Surrogate-model predictions

- Fd-3m YRh2(110) on Fm-3m CoSi2(110): ML-r2SCAN+rVV10 work of separation 4.24 J/m²